# Approximate values from a learned model for known or invented materials (not calculations)

crystal, symmetry, case, functional, remark, E(1+/0) - E_VBM [eV]
monoclinic ordered GeTe₀.₂Se₀.₈, Pm, Seᵢ defect, ML-HSE06 hybrid DFT, further charges may be stable, 0.03
CuSCN, P63mc, O on N's site, ML-HSE06 hybrid DFT, further charges may be stable, 0.66
triclinic ordered K₁.₂₅Na₀.₇₅MoO₄, P1, Ca_Na defect, ML-r²SCAN with HSE06 band edges, further charges may be stable, 4.73
monoclinic barium molybdate, P2₁/c, V_O defect, ML-HSE06 hybrid DFT, further charges may be stable, 4.14
hexagonal sodium arsenide, P6₃/mmc, V_As defect, ML-r²SCAN with HSE06 band edges, further charges may be stable, 0.97
pectolite (NaCa₂Si₃O₉H), -, Br_O defect, ML-DD-RSH-CAM, further charges may be stable, 6.90
cubic platinum diarsenide, Pa3̄, Ge_As defect, ML-r²SCAN with HSE06 band edges, further charges may be stable, 0.01
Mg3UN4, I4/mmm, N vacancy, ML-r²SCAN with HSE06 band edges, further charges may be stable, 1.91
BaGaAlTe4, P4/nbm, Si on Ga's site, ML-HSE06 hybrid DFT, further charges may be stable, 1.61
monoclinic Ba₂B₄Se₁₃, P2₁/c, F_Se defect, ML-DD-RSH-CAM, further charges may be stable, 0.93
Y2O3, Ia-3, Cl on O's site, ML-HSE06 hybrid DFT, further charges may be stable, 4.94
rhombohedral Sr₂PdPtO₆ (strontium palladium platinum oxide), R3̄, Cl_O defect, ML-r²SCAN with HSE06 band edges, further charges may be stable, 1.23
trigonal AlGeO₃, P3̄1m, N_O defect, ML-HSE06 hybrid DFT, further charges may be stable, 0.50
cubic yttrium nitride, Fm3̄m, P_N defect, ML-DD-RSH-CAM, further charges may be stable, 0.10
Y2WO6, P42/mnm, interstitial W, ML-r²SCAN with HSE06 band edges, further charges may be stable, 3.63
hexagonal aluminum antimonide, P6₃mc, Si_Al defect, ML-HSE06 hybrid DFT, further charges may be stable, 1.32
brownmillerite GaScSr₂O₅, -, Pd_Sc defect, ML-r²SCAN with HSE06 band edges, further charges may be stable, 1.52
orthorhombic Al₂Ga₂As₂O₉, Pbam, Ge_As defect, ML-HSE06 hybrid DFT, further charges may be stable, 1.16
BaO, P4/nmm, F on O's site, ML-HSE06 hybrid DFT, further charges may be stable, 3.43
LiInSe2, I-42d, interstitial Se, ML-HSE06 hybrid DFT, further charges may be stable, 0.48
tetragonal ZnBaAsF, P4/nmm, Ba_Zn defect, ML-r²SCAN with HSE06 band edges, further charges may be stable, 0.10
orthorhombic In₂AlN₃ (indium aluminum nitride), Imm2, Pt_N defect, ML-HSE06 hybrid DFT, further charges may be stable, 1.44
orthorhombic YAlN₂ (yttrium aluminum nitride), Pmc2₁, V_N defect, ML-DD-RSH-CAM, further charges may be stable, 2.76
monoclinic GaAs₂ (gallium arsenide), Cc, O_As defect, ML-r²SCAN with HSE06 band edges, further charges may be stable, 0.49